# Surrogate-model predictions for known or invented materials

When Ag2ZnSiTe4 in I-4 is calculated with ML-r2SCAN+D4, the bulk modulus is 48.4 GPa.
When Ba2GeSb2 in P2_1/c is calculated with ML-r2SCAN meta-GGA, the bulk modulus is 31.9 GPa.
When La5Zn6 intermetallic in Immm is calculated with ML-r2SCAN meta-GGA, the bulk modulus is 47.7 GPa.
When K7LaIrTa7Se24 in P1 is calculated with ML-r2SCAN meta-GGA, the bulk modulus is 17.9 GPa.
When Na6CaBr8 in Fm-3m is calculated with ML-r2SCAN+rVV10, the bulk modulus is 21.0 GPa.
We ran ML-r2SCAN meta-GGA on the zirconium titanium nitride ZrTi3N3 in Cm and found that its bulk modulus is 222 GPa.
When the neodymium terbium oxide Nd3TbO6 in Pnnm is calculated with ML-r2SCAN+rVV10, the bulk modulus is 140 GPa.
We ran ML-r2SCAN+rVV10 on CsNa3Al4Te10Se in P4/mcc and found that its bulk modulus is 22.0 GPa.
We ran ML-r2SCAN meta-GGA on BaSr3La2Zn12 intermetallic in P6/mmm and found that its bulk modulus is 42.8 GPa.
When the hafnium titanium iridium selenide Hf2TiIr2Se in P-3m1 is calculated with ML-DFT-LDA, the bulk modulus is 154 GPa.
When Mg5ZnSn intermetallic in P4/mmm is calculated with ML-DFT (PBEsol), the bulk modulus is 44.6 GPa.
We ran ML-r2SCAN meta-GGA on Ta4Fe3Re intermetallic in P4/mmm and found that its bulk modulus is 226 GPa.
When SiSb4Te4 in R-3m is calculated with ML-r2SCAN+rVV10, the bulk modulus is 35.7 GPa.
We ran ML-r2SCAN meta-GGA on the molybdenum rhenium carbide MoRe2C in P3m1 and found that its bulk modulus is 352 GPa.
When Be2SnGe2As5 in C2/c is calculated with ML-r2SCAN meta-GGA, the bulk modulus is 65 GPa.
We ran ML-r2SCAN meta-GGA on Y3RhIr2In2Pt in Amm2 and found that its bulk modulus is 130 GPa.